formula, symmetry, theory, remark, result
amorphous Sb32S59Se9, -, ML-r2SCAN+rVV10, a learned potential made the glass, formation energy -0.12 eV/atom
Th2Mn2V15, R-3m, ML-DFT-r2SCAN, -, bulk modulus 122 GPa
"boron aluminum silicon barium oxynitride glass (Al/(B+Al+Si+Ba) = 0.31, Si/(B+Al+Si+Ba) = 0.25, Ba/(B+Al+Si+Ba) = 0.09, N/(N+O) = 0.42)", -, ML-r2SCAN+rVV10, a learned potential made the glass, density 2.97 g/cm³
Ce3Th3O11, Pm, ML-r2SCAN+U, -, predicted band gap 0.13 eV
TlAlO3, P6_3/mmc, ML-DFT-r2SCAN, -, static dielectric constant 14.4
CdGeAs2(110) (I-42d)/Si(111) (Fd-3m) interface, -, ML-r2SCAN+rVV10 with HSE06 band edges, -, valence offset (film less substrate) 0.05 eV
Mg2ScB2, R3m, ML-DFT-r2SCAN, -, formation energy -0.39 eV/atom
BaRhIn6(211) surface, P4/mmm, ML-DFT-r2SCAN, -, surface energy 0.75 J/m2
MnAl7V5Ga2(100) surface, Cmm2, ML-DFT-r2SCAN, -, work function 4.40 eV
TlPF6, Pa-3, ML-DFT-HSE06, -, predicted band gap 7.35 eV
C7H5NdO7Se, P-1, ML-r2SCAN+rVV10, -, shear modulus 16.2 GPa
CuV2S6, C2/m, ML-r2SCAN+rVV10, -, shear modulus 23.3 GPa